# Properties predicted by machine learning for known or invented materials

Formula; Symmetry; Case; Theory; Result
tetragonal BeV₂SiO₈; I4̄m2, no. 119; temperature: 300; ML-r2SCAN meta-GGA; isotopically pure average lattice thermal conductivity at 300 K (r2SCAN, BTE) 6.9 W m-1 K-1
monoclinic Sc₂Ni₂BiSb; Pm, no. 6; -; ML-r2SCAN meta-GGA; isotopically pure average lattice thermal conductivity at 300 K (r2SCAN, BTE) 9.0 W m-1 K-1
hexagonal CoInO₃; P6₃/mmc, no. 194; T = 300 K; ML-r2SCAN+U; kL (no isotope scattering) 39 W m-1 K-1
Cu2GeO3; Cmc21; -; ML-r2SCAN meta-GGA; isotopically pure average lattice thermal conductivity at 300 K (r2SCAN, BTE) 2.20 W m-1 K-1